Machine-learning estimates for materials that may not exist:

* PtGe on c-BN(110): ML-DFT-r2SCAN areal energy density of the interface 3.85 J/m²
* InBi on ZnO(0001): ML-DFT-r2SCAN areal energy density of the interface 0.80 J/m²
* Hf$_2$Si on diamond(111): ML-DFT-r2SCAN areal energy density of the interface 3.12 J/m²
* TiS on Ga$_2$AsP(001): ML-DFT-r2SCAN areal energy density of the interface 0.81 J/m²
* YGe on CdTe(001): ML-DFT-r2SCAN areal energy density of the interface -0.29 J/m²
* HfRh3 on BP(001): ML-DFT-r2SCAN areal energy density of the interface 0.95 J/m²
* PtGe2 on In2AsP(110): ML-DFT-r2SCAN areal energy density of the interface 0.62 J/m²
* RuO$_2$ on O-terminated diamond(001): ML-DFT-r2SCAN areal energy density of the interface -1.93 J/m²
* Ti$_2$N on 4H-SiC(0001): ML-DFT-r2SCAN areal energy density of the interface 1.72 J/m²
* MoIr$_3$ on Ga$_2$AsSb(001): ML-DFT-r2SCAN areal energy density of the interface 1.08 J/m²
* Ti$_5$Ge$_3$ on InGaAs$_2$(001): ML-DFT-r2SCAN areal energy density of the interface 0.27 J/m²
* TaV$_2$ on Si(110): ML-DFT-r2SCAN areal energy density of the interface 0.01 J/m²
* PtCoO$_2$ on Si(110): ML-DFT-r2SCAN areal energy density of the interface -5.16 J/m²
* Ni$_3$B on ZnSe(001): ML-DFT-r2SCAN areal energy density of the interface 1.54 J/m²
* V$_3$Pt on CdTe(001): ML-DFT-r2SCAN areal energy density of the interface 1.26 J/m²
* ScRu on CdTe(001): ML-DFT-r2SCAN areal energy density of the interface -0.28 J/m²
* Mg$_2$Cu on SiGe(110): ML-DFT-r2SCAN areal energy density of the interface 0.61 J/m²
* AuCu on β-Ga2O3(100): ML-DFT-r2SCAN areal energy density of the interface 1.51 J/m²
* HfN on 3C-SiC(110): ML-DFT-r2SCAN areal energy density of the interface 1.84 J/m²
* YRh2 on AlGaN2(10-10): ML-DFT-r2SCAN areal energy density of the interface 1.00 J/m²
* LaPd$_3$ on InGaP$_2$(001): ML-DFT-r2SCAN areal energy density of the interface -0.17 J/m²
* MoB on ZnTe(001): ML-DFT-r2SCAN areal energy density of the interface 1.98 J/m²
* V on Ge(001): ML-DFT-r2SCAN areal energy density of the interface 0.36 J/m²
* TiAl2 on BAs(001): ML-DFT-r2SCAN areal energy density of the interface 1.16 J/m²
* ZrNi$_3$ on diamond(111): ML-DFT-r2SCAN areal energy density of the interface 3.23 J/m²
* RuAl on Ge(001): ML-DFT-r2SCAN areal energy density of the interface 0.95 J/m²
* Ta$_2$B on Ga$_2$AsSb(001): ML-DFT-r2SCAN areal energy density of the interface 1.30 J/m²
* TaRh$_3$ on In$_2$AsP(001): ML-DFT-r2SCAN areal energy density of the interface 0.53 J/m²
* LaPd$_5$ on CdS(000$\bar{1}$): ML-DFT-r2SCAN areal energy density of the interface -0.44 J/m²
* RuGa on β-Ga$_2$O$_3$($\bar{2}$01): ML-DFT-r2SCAN areal energy density of the interface 1.36 J/m²
* Mg2Y on c-BN(110): ML-DFT-r2SCAN areal energy density of the interface 2.41 J/m²
* Nb$_2$AlC on Ge(001): ML-DFT-r2SCAN areal energy density of the interface 0.61 J/m²